Estimates from a network trained on simulations (not simulated directly).

Bi14MoO24 (I4/m); ML-r²SCAN; hole Frohlich coupling: 4
RaZr2F10 (C2/c); ML-r²SCAN; hole Frohlich coupling: 23
Au3VS4 (P-43m); ML-r²SCAN+rVV10 and r²SCAN; hole Frohlich coupling: 0.17
CdTaO3F (P21/m); ML-r²SCAN; hole Frohlich coupling: 7